Calculated results with some random noise added

approximate HSE06 run on zinc-blende SiGe, boron incorporated on the silicon sublattice adjacent to tin incorporated on the germanium sublattice (BSi–SnGe), alloy in an ordered configuration (remark: B_Si–Sn_Ge(-1) can rearrange into a lower defect; B_Si(-1) can rearrange into a lower defect; Sn_Ge(0) can rearrange into a lower defect) finished: E_bind (energy released on pairing) for neutral pair from neutral constituents = -0.05 eV
approximate HSE06 run on monoclinic hafnia (space group P2₁/c), fluorine incorporated on the oxygen sublattice adjacent to sulfur incorporated on the oxygen sublattice (FO–SO) (remark: a level of F_O–S_O may be missing) finished: E_bind (energy released on pairing) for F(O)¹⁺ + S(O)²⁺ -> (F(O)–S(O))³⁺ = -0.04 eV
approximate HSE06 run on A-type lanthana, silicon incorporated on the lanthanum sublattice adjacent to zirconium incorporated on the lanthanum sublattice (SiLa–ZrLa) (remark: the host may rearrange around Si_La–Zr_La(0)) finished: E_bind (energy released on pairing) for Si(La)¹⁻ + Zr(La)¹⁺ -> (Si(La)–Zr(La))⁰ = 0.86 eV
approximate HSE06 run on alpha-quartz silicon dioxide (space group P3₂21), carbon incorporated on the silicon sublattice adjacent to hafnium incorporated on the silicon sublattice (CSi–HfSi) (remark: C_Si–Hf_Si can rearrange into a lower defect) finished: E_bind (energy released on pairing) for C(Si)⁰ + Hf(Si)⁰ -> (C(Si)–Hf(Si))⁰ = 1.04 eV
approximate HSE06 run on 4H-silicon carbide, carbon-on-silicon antisite defect adjacent to a vacancy on the silicon sublattice (CSi–VSi) (remark: C_Si–v_Si can rearrange into a lower defect; v_Si can rearrange into a lower defect) finished: E_bind (energy released on pairing) for C(Si)⁰ + V(Si)²⁻ -> (C(Si)–V(Si))²⁻ = 0.47 eV
approximate HSE06 run on gallium(III) nitride, iron incorporated on the gallium sublattice adjacent to a vacancy on the nitrogen sublattice (FeGa–VN) finished: E_bind (energy released on pairing) for EF at the CBM = 1.35 eV
approximate HSE06 run on silicon, substitutional gallium adjacent to an interstitial chromium atom (Ga(Si)–Crᵢ) finished: E_bind (energy released on pairing) for neutral pair from neutral constituents = 1.34 eV
approximate HSE06 run on HZO (space group Pc), lanthanum incorporated on the zirconium sublattice adjacent to magnesium incorporated on the hafnium sublattice (LaZr–MgHf), alloy in an ordered configuration (remark: the host may rearrange around La_Zr–Mg_Hf(0); the host may rearrange around Mg_Hf(+1); a lower state of Mg_Hf(+1) may be missing) finished: E_bind (energy released on pairing) for La(Zr)¹⁻ + Mg(Hf)¹⁺ -> (La(Zr)–Mg(Hf))⁰ = 1.29 eV
approximate HSE06 run on β-silicon nitride (space group P6₃/m), boron incorporated on the silicon sublattice adjacent to a silicon-on-nitrogen antisite defect (BSi–SiN) (remark: B_Si–Si_N can rearrange into a lower defect) finished: E_bind (energy released on pairing) for B(Si)⁰ + Si(N)²⁺ -> (B(Si)–Si(N))²⁺ = 3.53 eV
approximate HSE06 run on α-Al2O3 (space group R-3c), Cl on O's site next to Ga on Al's site finished: E_bind (energy released on pairing) for EF at the VBM = 0.31 eV
approximate HSE06 run on indium(III) phosphide, oxygen incorporated on the phosphorus sublattice adjacent to a phosphorus-on-indium antisite defect (OP–PIn) finished: E_bind (energy released on pairing) for O(P)¹⁺ + P(In)²⁺ -> (O(P)–P(In))³⁺ = 0.41 eV
approximate HSE06 run on cubic boron arsenide, beryllium incorporated on the boron sublattice adjacent to carbon incorporated on the arsenic sublattice (BeB–CAs) finished: E_bind (energy released on pairing) for Be(B)¹⁻ + C(As)¹⁻ -> (Be(B)–C(As))²⁻ = 0.04 eV
approximate HSE06 run on bixbyite yttria, oxygen self-interstitial adjacent to an oxygen self-interstitial (Oᵢ–Oᵢ) (remark: O_i–O_i(-4) is lower with its parts further apart) finished: E_bind (energy released on pairing) for Oᵢ²⁻ + Oᵢ²⁻ -> (Oᵢ–Oᵢ)⁴⁻ = -1.37 eV
approximate HSE06 run on tetragonal STO (space group I4/mcm), lanthanum incorporated on the strontium sublattice adjacent to sodium incorporated on the strontium sublattice (LaSr–NaSr) (remark: sensitive to the host's soft mode; the perfect host can distort, which the reference lacks) finished: E_bind (energy released on pairing) for neutral pair from neutral constituents = 3.46 eV
approximate HSE06 run on aluminum nitride, germanium incorporated on the aluminum sublattice adjacent to a nitrogen self-interstitial (Ge(Al)–Nᵢ) finished: E_bind (energy released on pairing) for Ge(Al)¹⁺ + Nᵢ¹⁻ -> (Ge(Al)–Nᵢ)⁰ = 0.35 eV
approximate HSE06 run on zinc-blende GaAs (space group F-43m), Se on As's site next to Se on As's site finished: E_bind (energy released on pairing) for neutral pair from neutral constituents = -0.12 eV
approximate HSE06 run on 2H-tungsten diselenide, phosphorus incorporated on the selenium sublattice adjacent to rhenium incorporated on the tungsten sublattice (PSe–ReW) (remark: the donor level of Re_W is probably too deep) finished: E_bind (energy released on pairing) for P(Se)¹⁻ + Re(W)¹⁺ -> (P(Se)–Re(W))⁰ = 0.67 eV
approximate HSE06 run on cadmium telluride, chlorine incorporated on the tellurium sublattice adjacent to a vacancy on the cadmium sublattice (ClTe–VCd) finished: E_bind (energy released on pairing) for EF at the VBM = 0.66 eV
approximate HSE06 run on monoclinic zirconium dioxide (space group P2₁/c), fluorine incorporated on the oxygen sublattice adjacent to a vacancy on the zirconium sublattice (FO–VZr) (remark: the host may rearrange around F_O–v_Zr(0); F_O–v_Zr can rearrange into a lower defect; the host may rearrange around v_Zr(0); v_Zr can rearrange into a lower defect) finished: E_bind (energy released on pairing) for neutral pair from neutral constituents = 3.54 eV
approximate HSE06 run on HfSiO4 (space group I41/amd), La on Hf's site next to Ti on Hf's site finished: E_bind (energy released on pairing) for neutral pair from neutral constituents = 0.24 eV